# A fitted model's guesses for materials that may not exist (not simulated directly)

With ML-r2SCAN with HSE06's shift, we obtain for amorphous Si74Al26 oxynitride with 65% N (remark: a learned potential made the glass; this method failed a lab check) an estimated Tauc bandgap E_g of 4.94 eV.

Calculations on RbCoTeO6 [P312] with ML-DFT (r2SCAN) yield a hole eff. mass of 7.3 mₑ.

Calculations on MgTe/In0.75Ga0.25Sb on In0.5Al0.5Sb(001) with ML-HSE06 + SOC (remark: this method failed a lab check) yield a valence-band edge of the first layer above that of the second layer of -1.52 eV.

With ML-r2SCAN+rVV10 with HSE06 band edges, we obtain for P42/mnm MgF2 (110) on top of Immm Sr2PdO3 (001) a valence-band edge of the film above that of the substrate of -6.05 eV.

With ML-r2SCAN+rVV10, we obtain for non-crystalline Se66In34 (remark: a learned potential made the glass) a Young's modulus of elasticity of 30.4 GPa.

Calculations on ErGa3 on Ge(111) with ML-r2SCAN with HSE06 band edges (remark: this method failed a lab check; 4f levels left out) yield a Schottky barrier Φ_n of 0.42 eV.

With ML-r2SCAN+rVV10 with HSE06 band edges, we obtain for an Ir (110) contact to single-layer SnO (remark: this method failed a lab check) a Schottky barrier Φ_n of 2.10 eV.

With ML-r2SCAN+rVV10, we obtain for F-43m ZnTe(110) on Fm-3m Tl2PtCl6(100), fit 3 (remark: this method failed a lab check) a work of separation (WoS) of 0.17 J m-2.

With ML-r2SCAN with HSE06 band edges, we obtain for the point defect Be_B in triclinic Ba8Al10O41B12 [P-1] (remark: further charges may be stable) a (0/−) thermodynamic transition level above the valence band edge of 1.79 eV.

Calculations on triclinic Mo2SnGa4Na2O15 [P1] with ML-hybrid DFT (HSE06) yield a static dielectric constant of 10.7.

Calculations on N vacancy in LiGaGe2N4 [I-4] with ML-hybrid DFT (HSE06) (remark: further charges may be stable) yield a (+/0) thermodynamic transition level above the valence band edge of 2.64 eV.

With ML-DFT (r2SCAN), we obtain for a monoclinic PdIr4La8(010) slab [C2/m] a surface energy per unit area of 0.71 J m-2.